Learned estimates of DFT results for possibly hypothetical materials

Calculations on amorphous Ta₂O₅–La₂O₃–SiO₂ (68.3 mol% Ta₂O₅, 24 mol% La₂O₃, 7.7 mol% SiO₂) with ML-r2SCAN with HSE06's shift (remark: a learned potential made the glass; this method failed a lab check) yield a predicted Tauc gap energy ET of 4.86 eV.